Machine-learning estimates, not calculations

At the ML-r2SCAN+rVV10 level, Pm-3m MgAu(100) on R-3m MoB2(01-12) shows an ideal work of separation of 2.59 J m-2.
According to ML-r2SCAN+rVV10, a film of YbIn(110) [Pm-3m] on Zr2Se(100) [Pnnm] has an ideal work of separation of 1.81 J m-2.
At the ML-r2SCAN+rVV10 level, a film of NbPd3(112) [I4/mmm] on Ba5Ta4O15(0001) [P-3m1] (remark: this method failed a lab check: work of separation) shows an ideal work of separation of 1.2 J m-2.
At the ML-r2SCAN+rVV10 level, a film of TaB2(10-12) [P6/mmm] on Cu2CdSiTe4(001) [I-42m] (remark: this method failed a lab check: work of separation) shows an ideal work of separation of 1.99 J m-2.
At the ML-r2SCAN+rVV10 level, a film of GeO2(100) [P42/mnm] on ZnCl2(010) [Pna21] shows an ideal work of separation of 0.5 J m-2.
At the ML-r2SCAN+rVV10 level, I41/a CaWO4(001) on Pnma TcP3(100) shows an ideal work of separation of 0.3 J m-2.
According to ML-r2SCAN+rVV10, a film of Nb3B4(001) [Immm] on Nb2AlC(0001) [P63/mmc] has an ideal work of separation of 4.7 J m-2.
At the ML-r2SCAN+rVV10 level, a film of NbN(10-12) [P-6m2] on ScPO4(110) [I41/amd] (remark: this method failed a lab check: work of separation) shows an ideal work of separation of 1.52 J m-2.
According to ML-r2SCAN+rVV10, P3121 Te(10-10) on F-43m ZnTe(100) has an ideal work of separation of 0.35 J m-2.
According to ML-r2SCAN+rVV10, a film of NiTe2(0001) [P-3m1] on CaF2(111) [Fm-3m] (remark: this method failed a lab check: work of separation) has an ideal work of separation of 0.29 J m-2.
According to ML-r2SCAN+rVV10, a film of Ta2C(0001) [P-3m1] on CoGa(110) [Pm-3m] has an ideal work of separation of 4.68 J m-2.
According to ML-r2SCAN+rVV10, a film of La(0001) [P63/mmc] on Ag(110) [Fm-3m] has an ideal work of separation of 2.2 J m-2.
According to ML-r2SCAN+rVV10, a film of YSe(100) [Fm-3m] on CuAl2(110) [I4/mcm] has an ideal work of separation of 1.61 J m-2.
According to ML-r2SCAN+rVV10, a film of Nb5Si3(101) [I4/mcm] on Sn(100) [I41/amd] has an ideal work of separation of 2.58 J m-2.
At the ML-r2SCAN+rVV10 level, a film of ScPd3(111) [Pm-3m] on AlTi4N3(0001) [P63/mmc] shows an ideal work of separation of 4.42 J m-2.
At the ML-r2SCAN+rVV10 level, the CuAu(101)/CaMoO4(112) interface (remark: this method failed a lab check: a work of adhesion's change between two substrates) shows an ideal work of separation of 0.55 J m-2.
At the ML-r2SCAN+rVV10 level, a film of FeCo(110) [Pm-3m] on MgV2O6(10-1) [C2/m] (remark: this method failed a lab check: work of separation) shows an ideal work of separation of 1.69 J m-2.
At the ML-r2SCAN+rVV10 level, the K(110)/rock salt-type TaN(001) interface (remark: this method has passed no lab check, and failed one on pairs that react) shows an ideal work of separation of 0.68 J m-2.
According to ML-r2SCAN+rVV10, a film of ZnGeP2(100) [I-42d] on GaP(100) [F-43m] has an ideal work of separation of 2.47 J m-2.
At the ML-r2SCAN+rVV10 level, the Zr(0001)/Ta-terminated tungsten carbide-type TaN(10−11) interface (remark: this method has passed no lab check, and failed one on pairs that react) shows an ideal work of separation of 4.33 J m-2.
According to ML-r2SCAN+rVV10, a film of CoSi(111) [P213] on PtTe2(0001) [P-3m1] has an ideal work of separation of 1.73 J m-2.
According to ML-r2SCAN+rVV10, a film of ErAs(100) [Fm-3m] on NbO(100) [Pm-3m] has an ideal work of separation of 2.97 J m-2.
According to ML-r2SCAN+rVV10, P6/mmm TaB2(10-11) on Fm-3m NiSi2(110) has an ideal work of separation of 2.45 J m-2.
According to ML-r2SCAN+rVV10, a film of CaAl4O7(100) [C2/c] on TaBO4(110) [I41/amd] has an ideal work of separation of 1.28 J m-2.
According to ML-r2SCAN+rVV10, a film of NbIr(101) [P4/mmm] on Zr5Te4(110) [I4/m] has an ideal work of separation of 2.05 J m-2.
At the ML-r2SCAN+rVV10 level, a film of Nb3Sn(100) [Pm-3n] on YB12(100) [Fm-3m] shows an ideal work of separation of 5.13 J m-2.
At the ML-r2SCAN+rVV10 level, I41/amd WB(001) on Im-3m Li(100) shows an ideal work of separation of 2.18 J m-2.
At the ML-r2SCAN+rVV10 level, the Hf(0001)/SrO(001) interface (remark: this method failed a lab check: a work of adhesion's change between two substrates) shows an ideal work of separation of 1.28 J m-2.
According to ML-r2SCAN+rVV10, P-4m2 AlInP2(100) [zincblende (110)] on I4/mmm Li2CN2(101) has an ideal work of separation of 0.5 J m-2.
At the ML-r2SCAN+rVV10 level, a film of K2Te(110) [Fm-3m] on SrSnO3(001) [Pnma] shows an ideal work of separation of 0.84 J m-2.
According to ML-r2SCAN+rVV10, the Pb(111)/Co-terminated CoSi(111) interface (remark: this method has passed no lab check, and failed one on pairs that react) has an ideal work of separation of 1.6 J m-2.
At the ML-r2SCAN+rVV10 level, a film of Sb(01-15) [R-3m] on Fe(100) [Im-3m] shows an ideal work of separation of 2.6 J m-2.